Machine-learning estimates, not calculations

surrogate r²SCAN+rVV10 run on F-43m BeS(111)A on P-3m1 TiS2(0001) finished: work of separation = 0.51 J/m²
surrogate r²SCAN+rVV10 run on C2/c CaAl4O7(100) on I41/amd TaBO4(110) finished: work of separation = 1.28 J/m²
surrogate r²SCAN+rVV10 run on film of Cmcm Nb₂B₃(010) on R3̄m AgInO₂(011̄2) (remark: this method failed a lab check: work of separation) finished: work of separation = 2.48 J/m²
surrogate r²SCAN+rVV10 run on film of Fm3̄m NbC(100) on P6₃/mmc La(0001) finished: work of separation = 2.47 J/m²